Surrogate-model predictions

formula & space group & case & theory & remark & result \\
\hline
zinc-blende GaAs & F-43m & interstitial Cl atom immediately neighbouring the Li_i defect & ML-HSE06 & - & binding energy with the Fermi level at the conduction band's bottom 0.64 eV \\
α-Al2O3 & - & Al vacancy next to substitutional Sb on the Al site & surrogate HSE06 & - & binding energy (positive if they attract) (Sb_Al(+2) + v_Al(-1) → Sb_Al–v_Al(+1)) 1.89 eV \\
Si3N4 & P63/m & 0 state of Au(i), β-phase & ML-r2SCAN & - & migration barrier 0.22 eV \\
ZrSiO4 & I41/amd & Ta occupying one Zr site and an extra Na atom between lattice sites side by side & estimated HSE06 & - & binding energy (Fermi level at mid-gap) -0.23 eV \\
wurtzite AlN & - & Br_N substitution paired with a Mg_Al substitution & ML-estimated HSE06 & - & binding energy evaluated at the valence band's top 0.82 eV \\
LiTaO3 & - & I on interstitial sites, q = -1, rhombohedral & ML-r2SCAN & - & migration barrier 1.21 eV \\
4H-SiC & P63mc & O substituting for Si with B occupying one C site as its nearest neighbour & ML-estimated HSE06 & - & pair binding energy at total charge -1 1.49 eV \\
low quartz (SiO2) & - & Sc on Si's site next to interstitial F & ML-predicted HSE06 & - & fixed-charge binding energy for Sc_Si(0) + F_i(+1) → Sc_Si–F_i(+1) 1.17 eV \\
bixbyite In2O3 & - & nearest-neighbor pair of S replacing an O atom and a S_O substitution & ML-HSE06 & - & energy lowering upon pairing, S_O(+2) + S_O(+4) → S_O–S_O(+6) -0.95 eV \\
rock-salt MgO & - & nearest-neighbor pair of a nitrogen atom at an interstitial site and titanium in place of one magnesium atom & surrogate HSE06 & - & association energy for Ti_Mg(+2) + N_i(+1) → Ti_Mg–N_i(+3) -0.66 eV \\
SiGe, ordered as zinc blende (the real alloy is random) & - & Cu on Ge's site next to Ga on Si's site & ML-estimated HSE06 & - & binding energy at E_F = the valence band's top 0.53 eV \\
diamond cubic Si & Fd-3m & As at a site normally held by Si with an extra Fe atom between lattice sites as its nearest neighbour & estimated HSE06 & - & complex binding energy for total charge +2 -0.45 eV \\
monoclinic HfO2 & P21/c & Nb_Hf-Cu_i complex & estimated HSE06 & shallow levels aren't counted & position of the +3/+2 level above the VBM 2.08 eV \\
CaF2 & Fm-3m & interstitial tin diffusion, fluorite-type, charge 0 & estimated r2SCAN & - & kinetic barrier to long-range diffusion 0.88 eV \\
crystalline InGaZnO4, with Ga and Zn ordered in rows & - & one Mg atom in place of a host Ga atom and O at an interstitial site on neighbouring sites & ML-estimated HSE06 & - & energy lowering upon pairing, Mg_Ga(0) + O_i(+1) → Mg_Ga–O_i(+1) 0.87 eV \\
garnet Y3Al5O12 & - & interstitial La atom carrying total charge +3 & ML-r2SCAN & - & migration barrier 1.44 eV \\